Rough figures, taken from calculations and perturbed at random.

Modelling a bilayer with GaSe on top of PdSe₂ with approximate r2SCAN+rVV10 with HSE06 band edges, one finds that the conduction band offset ΔE_c (positive if lower in PdSe₂) is 0.57 eV.
Approximate r2SCAN+rVV10 with HSE06 band edges puts the conduction band offset ΔE_c (positive if lower in MoTeS) for MgAl2Se4 on MoTeS at 1.30 eV.
The predicted conduction band offset ΔE_c (positive if lower in Mo₀.₇₅W₀.₂₅Te₂) for a bilayer with MoSe₂ on top of W₀.₂₅Mo₀.₇₅Te₂, using approximate r2SCAN+rVV10 with HSE06 band edges, is about -0.16 eV.
With exchange and correlation described by approximate r2SCAN+rVV10 with HSE06 band edges, the conduction band offset ΔE_c (positive if lower in WSe₂) for BiTeBr on WSe2 (remark: unreliable, as it has next to no gap) is -1.9 eV.
Going by approximate r2SCAN+rVV10 with HSE06 band edges, the conduction band offset ΔE_c (positive if lower in BN) for a bilayer with MgI₂ on top of BN should be about -1.4 eV.
Approximate r2SCAN+rVV10 with HSE06 band edges | a bilayer with BiClTe on top of GaS | conduction band offset ΔE_c (positive if lower in GaS) | -0.76 eV
Result for phosphorene on CdI2, approximate r2SCAN+rVV10 with HSE06 band edges level, conduction band offset ΔE_c (positive if lower in CdI₂): -0.54 eV.
In approximate r2SCAN+rVV10 with HSE06 band edges, the conduction band offset ΔE_c (positive if lower in GaS) associated with a bilayer with MoSTe on top of GaS is about 0.30 eV.
The predicted conduction band offset ΔE_c (positive if lower in HfSeS) for a bilayer with ZrSe₂ on top of HfSeS, using approximate r2SCAN+rVV10 with HSE06 band edges, is 0.21 eV.
For a bilayer with WTe₂ on top of WSeS, the conduction band offset ΔE_c (positive if lower in WSeS) expected from approximate r2SCAN+rVV10 with HSE06 band edges is 0.56 eV.
Based on approximate r2SCAN+rVV10 with HSE06 band edges, the conduction band offset ΔE_c (positive if lower in WS₂) for a bilayer with YOI on top of WS₂ is estimated at about 1.44 eV.
Question: For a bilayer with PtSSe on top of SiH, what is the conduction band offset ΔE_c (positive if lower in SiH) in approximate r2SCAN+rVV10 with HSE06 band edges? Answer: about -0.97 eV.
The entry for a bilayer with GeBi₂Te₄ on top of Cu₂WS₄ records the approximate r2SCAN+rVV10 with HSE06 band edges conduction band offset ΔE_c (positive if lower in Cu₂WS₄) as about -1.49 eV.
